LiTi3N4 [Cmmm] by ML-r2SCAN => phonon-limited resistivity at 300 K 28.5 μΩ cm